Read every value below as a machine-learned estimate of what the stated method would give, not as a calculation or measurement. Some random noise has been added.

With estimated hybrid DFT (HSE06), the binding energy (positive if they attract) (between neutral defects) for substitutional Ga on the Zn site neighboring substitutional La on the Zn site (Ga_Zn–La_Zn) in zinc blende ZnS is about 0.6 eV.
Entry for PtGe2 on Ge(111) with the Cr_i defect at the interface (remark: an idealized interface): estimated DFT (r2SCAN) bulk-to-interface segregation energy = -2.57 eV.
The estimated hybrid DFT (HSE06) result for the binding energy E_b for neutral defects (positive means attraction) of W_i–Sc_Ge in zinc-blende SiGe (ordered alloy structure) is 1.74 eV.
Q: What is the estimated r2SCAN+rVV10 relaxed film-substrate work of separation for Nb(110) deposited over P at 0.44 monolayer coverage on LiF(110) (rock salt structure) (remark: this method failed a lab check: a work of adhesion's change between two substrates)? A: 0.3 J m-2.
